Rough figures, taken from calculations and perturbed at random.

The approximate PBE0 functional places the (0/−2) thermodynamic transition level above the valence band edge for the As_Si-F_i complex in quartz (silica) (P3221) (remark: the host may rearrange around As_Si–F_i(-2)) at about 6.3 eV.
As for the N_Si-C_i complex in silicon (Si), the (0/−1) thermodynamic transition level above the valence band edge with approximate r2SCAN comes out at about 0.8 eV.
For a system consisting of the B_Si-Cu_i complex in α-quartz silica (P3221) (remark: the host may rearrange around B_Si–Cu_i(-2)), the approximate HSE06 (0/−2) thermodynamic transition level above the valence band edge is 6.69 eV.
For the N_O-Cu_i complex in alpha-aluminum oxide (R-3c) (remark: N_O–Cu_i(+5) may not be converged), the approximate r2SCAN (+5/+3) thermodynamic transition level above the valence band edge is about -0.95 eV.
We consider Ge_La in A-lanthana, for which the approximate r2SCAN (+1/−1) thermodynamic transition level above the valence band edge is about 2.8 eV.
Within approximate HSE06, the (+1/0) thermodynamic transition level above the valence band edge for Sc on Al's site next to Zr on Al's site in wurtzite AlN (P63mc) comes to 4.35 eV.
